# Properties predicted by machine learning for materials that may not exist (not calculations)

ML-DFT (r2SCAN) predicts that crystalline AgTa in contact with hafnium oxide (remark: a learned potential made the glass) has an unrelaxed W_sep of 2.26 J m⁻².
ML-r²SCAN+U gives Ac4Al2MoWO12 (Cm) an electron effective mass m* of 1.62 m0.
ML-DFT-PBEsol predicts that Hf4Zr2ZnCoPt3 (I-4m2) has an electrical resistivity at 300 K of 80 micro-ohm cm.
ML-hybrid DFT (HSE06) gives BaCaEuTa4Tl3O15 (C2) an electronic dielectric constant of 4.96.